# Machine-learning estimates for known or invented materials

According to ML-r²SCAN+rVV10, MoSSe monolayer (Se side down)/Ta2Se has an unrelaxed work of separation W_sep of 0.34 J/m2. At the ML-DFT (r2SCAN) level, amorphous Ca62B22In11Ni5 (remark: a learned potential made the glass) shows a density (d) of 2.34 g/cm^3. According to ML-r²SCAN+rVV10, FrNa2VO4 (I-42m) has a formation energy per atom of -2.35 eV per atom. According to ML-DFT (r2SCAN), SiP3 (R-3m, rhombohedral) has an intrinsic resistivity at 300 K of 21.8 micro-ohm cm. According to ML-DFT (r2SCAN), the (101) surface of NaAu2O4 (I41/a) has a specific surface energy of 0.97 J/m2. At the ML-DFT (r2SCAN) level, crystalline Ca3V on amorphous HfSiO4 with 4.5 O/nm² between them (remark: a learned potential made the glass; this method failed a lab check) shows an effective work function of 3.69 eV. At the ML-r²SCAN+rVV10 level, the (010) face of K3PS4 (Pnma, orthorhombic) shows an ionization potential of 4.05 eV. At the ML-r²SCAN+rVV10 level, amorphous S70Nb30 oxide (remark: a learned potential made the glass) shows a formation energy per atom of -2.02 eV per atom.